Approximate values: calculated results with some random noise added.

The approximate HSE data give the binding energy (positive if they attract) (between neutral defects) for a substitutional As impurity at the Si site next to a substitutional Hf impurity at the Si site in α-quartz silica (P3_221) as 0.28 eV.
Applied to Sr3GaN3(0001) deposited on Cs2O(0001), approximate r²SCAN+rVV10 gives the work of separation as about 0.1 J/m².
At the approximate PBE0 level, the transition level above valence band (+1/0) for Hf on In's site next to interstitial F in InGaZnO4 (P2/m, an ordered alloy) (remark: the host may rearrange around Hf_In–F_i(+1); Hf_In–F_i can rearrange into a lower defect) is about 1.6 eV.
Modelling the Al0.5Ga0.5As/GaAs(001) heterostructure with an interfacial As atom replaced by O (1.56×10¹⁴ cm⁻²) with approximate HSE, one finds that the energy relative to the main interface site (in place of As, in the second atomic layer of Al0.5Ga0.5As) is 0.00 eV.
With exchange and correlation described by approximate r²SCAN, the unrelaxed work of separation for the interface between Cd3Y and Al2O3 (remark: a learned potential made the glass) is about 1.42 J/m².
[approximate r²SCAN+rVV10] The work of separation for Pd(111) deposited on BaGeO3(001) (remark: this method failed a lab check: work of separation) is about 1.84 J/m².
If approximate r²SCAN (VASP, on a learned potential's structure, cutoff ev: 450, mesh ang: 32, semicore: True) is used for a (11-21) GB in Ru with O inserted in interstice 2, the resulting segregation energy per defect is about -0.7 eV.
The approximate r²SCAN functional places the segregation energy (from the interior of GaN) for silicon substituted for aluminum or gallium at the interface between Al0.25Ga0.75N and the GaN(0001) substrate (2.85×10¹⁴ cm⁻²) at about 0.04 eV.
For V_C-mediated N_C diffusion in 4H-silicon carbide (q = -1), we find the approximate r²SCAN upper bound on the migration barrier (in all three dimensions) to be about 4.9 eV.
For a ZnSe(110)/WS2(0001) heterostructure, the approximate r²SCAN+rVV10 with HSE06 band edges valence offset (film less substrate) is about -0.87 eV.
